{"formula": "Sb(0001)/MgAl2O4(001) stack", "xc": "ML-r²SCAN+rVV10 with HSE06 band edges", "φ_Bn [eV]": 3.8}
{"formula": "Fe(110) on YVO4(110) (zircon structure)", "xc": "ML-r²SCAN+rVV10 with HSE06 band edges", "φ_Bn [eV]": 0.4}
{"formula": "Pb(111) on MgGa2O4(001) (spinel structure)", "xc": "ML-r²SCAN+rVV10 with HSE06 band edges", "φ_Bn [eV]": 1.3}
{"formula": "Cd(0001)/BiOCl(001) stack", "xc": "ML-r²SCAN+rVV10 with HSE06 band edges", "φ_Bn [eV]": -0.2}
{"formula": "Pd(111)/β-silicon nitride-structured Si3N4(0001) stack", "xc": "ML-r²SCAN+rVV10 with HSE06 band edges", "φ_Bn [eV]": 4.2}
{"formula": "TiAl(101)/rutile-structured SiO2(110) stack", "xc": "ML-r²SCAN+rVV10 with HSE06 band edges", "φ_Bn [eV]": 3.4}
{"formula": "Fe(110)/Sr-terminated SrZrO3(101) stack", "xc": "ML-r²SCAN+rVV10 with HSE06 band edges", "φ_Bn [eV]": 1.3}
{"formula": "Cr(110) on LiF(001) (rock salt structure)", "xc": "ML-r²SCAN+rVV10 with HSE06 band edges", "φ_Bn [eV]": 5.6}